Estimates, from a fitted model

# ML-estimated dielectric constant; ML-estimated characteristic Debye temperature [K]; ML-estimated formation enthalpy [eV atom⁻¹]; ML-estimated bulk modulus [GPa]; ML-estimated total thermal conductivity [W/(m K)]
Nd1.3La0.7Hf2O7, 23.6 450 -3.86 174 1.62
germanium carbide (GeC), 10.1 741 0.12 198 536
As2BaNiO7, 9.7 348 -1.91 60 2.20
La1.96Y0.04CuO4.15, 21.8 409 -2.96 137 3.59
LaBe2Ga5O11, 12.1 496 -2.64 153 3.41
Na4CoMo4O15, 8.1 341 -2.04 52 1.77
Ba1.2Zn0.8TbVCe0.018O6.036, 16.0 377 -3.02 105 1.59
Ba2Si2NiO7, 8.8 426 -3.01 96 2.75
AgKO10Te2W, 15.6 316 -1.45 77 1.71
BiAsS4, 32.1 196 -0.21 28.6 1.11
orthorhombic TiSi3O8 [Pbcn], 16.7 877 -3.08 202 7.3
trigonal Zn4Ta2O9 [P-3c1], 14.8 396 -2.42 157 3.19
iridium(IV) fluoride (IrF4), 4.78 212 -1.48 31.6 3.33
CaPr2(P2O7)2, 9.1 452 -3.13 85 1.89
Zn1.96Co0.04B2O5, 7.4 539 -2.33 132 5.6
Sr2Lu4Ge5B2O21, 11.0 424 -2.88 123 1.95